Machine-learning estimates, not calculations

1. Fm-3m LaMg3(111) on Fd-3m LuIr2(111): ML-estimated r²SCAN+rVV10 ideal work of separation (W_sep) 3.96 J/m²
2. cubic LaTe(100) deposited on orthorhombic Cu2GeTe3(010): ML-estimated r²SCAN+rVV10 ideal work of separation (W_sep) 1.02 J/m²
3. hexagonal LiPd(10-10) deposited on orthorhombic InSbS3(001): ML-estimated r²SCAN+rVV10 (remark: this method failed a lab check: work of separation) ideal work of separation (W_sep) 1.55 J/m²
4. P63/mmc Ti3Al(0001) on R-3m Ba3V2O8(0001): ML-estimated r²SCAN+rVV10 (remark: this method failed a lab check: work of separation) ideal work of separation (W_sep) 1.05 J/m²
5. Nb(110)/α-silicon nitride-type Si3N4(0001): ML-estimated r²SCAN+rVV10 (remark: this method failed its lab check) separation work 2.99 J/m²
6. P-3m1 NiTe2(0001) on R-3m TlBiTe2(10-14): ML-estimated r²SCAN+rVV10 (remark: this method failed a lab check: work of separation) ideal work of separation (W_sep) 0.44 J/m²
7. P6/mmm ZrB2(0001) on P4/nmm SrTiN2(001): ML-estimated r²SCAN+rVV10 (remark: this method failed a lab check: work of separation) ideal work of separation (W_sep) 1.3 J/m²
8. body-centered cubic Mo(100) deposited on rhombohedral Bi2Te3(0001): ML-estimated r²SCAN+rVV10 (remark: this method failed a lab check: work of separation) ideal work of separation (W_sep) 2.51 J/m²